Surrogate-model predictions

rutile SnO2, Lu(i)(+3) | ML-predicted r2SCAN | kinetic barrier to long-range diffusion: 1.47 eV
TiO2 (I41/amd), Cl(i) in the +3 charge state, anatase | ML-predicted HSE06 | rate-limiting migration barrier: 1.53 eV
wurtzite BeO, O-site P with an adjacent O vacancy in the -1 charge state | estimated HSE06 | migration barrier: 5.17 eV
Si (Fd-3m), Nb_Si–V_Si complex with charge -1, diamond-cubic | estimated HSE06 | migration barrier: 2.15 eV
ZrO2 (P42/nmc), Cu_i in the 0 charge state, tetragonal | ML-HSE06 | hopping barrier for long-range diffusion: 1.42 eV
orthorhombic Si2N2O, diffusing Cr interstitials carrying total charge 0 | ML-predicted HSE06 | migration enthalpy: 0.45 eV
rock-salt MgO, -1 state of Cl_int | ML-predicted r2SCAN | kinetic barrier to long-range diffusion: 1.49 eV
bulk 2H-WS2, Sb interstitial in the +1 charge state | estimated HSE06 | rate-limiting migration barrier: 0.99 eV
CdTe (F-43m), -1 state of interstitial F, zinc-blende | ML-estimated HSE06 | hopping barrier for long-range diffusion: 0.9 eV
LaAlO3, Sn on interstitial sites with charge +4, rhombohedral | ML-predicted HSE06 | hopping barrier for long-range diffusion: 2.17 eV
AlN (P63mc), interstitially diffusing Pt in charge state +2, wurtzite | estimated r2SCAN | kinetic barrier to long-range diffusion: 1.67 eV
LiTaO3, diffusing Br interstitials in charge state -1, rhombohedral | ML-predicted r2SCAN | diffusion barrier: 1.05 eV
ZrSiO4, Al on interstitial sites in charge state +1, zircon-type | ML-r2SCAN | migration enthalpy: 1.2 eV
CaF2, Zr_i in the +2 charge state, fluorite-type | ML-estimated r2SCAN | migration barrier: 2.02 eV
BN (P63/mmc), interstitial chromium diffusion, hexagonal, charge +1 | surrogate r2SCAN | kinetic barrier to long-range diffusion: 0.31 eV
SiC (F-43m), Re hopping via vacancies, 3C, on Si's site, paired with a vacancy of Si, charge +2 | ML-predicted r2SCAN | migration barrier: 4.72 eV
HfO2 (Pca21), interstitial Al atoms with charge -1, polar orthorhombic | estimated r2SCAN | migration enthalpy: 1.54 eV
GaP (F-43m), Ni migration by the vacancy mechanism, zinc-blende, on Ga's site, paired with a vacancy of Ga, charge -2 | estimated r2SCAN | long-range migration barrier: 2.19 eV
ZrN (Fm-3m), vanadium migration by the vacancy mechanism, rock-salt, on Zr's site, paired with a vacancy of Zr | ML-estimated r2SCAN meta-GGA | migration barrier: 3.77 eV
Cu2O, interstitial Ga atoms in the +3 charge state, cuprite | surrogate r2SCAN | migration barrier: 0.58 eV
InP (F-43m), vanadium interstitial migration, zinc-blende, charge state +2 | estimated r2SCAN | migration barrier: 1.4 eV
zinc-blende ZnSe, interstitial Mo in charge state +1 | ML-predicted HSE06 | long-range migration barrier: 0.92 eV
ZnTe (F-43m), migration of interstitial Mo, zinc-blende, charge +1 | surrogate r2SCAN | migration energy: 0.99 eV
ZnO (P63mc), diffusing I interstitials in charge state -1, wurtzite | ML-predicted HSE06 | migration barrier: 0.93 eV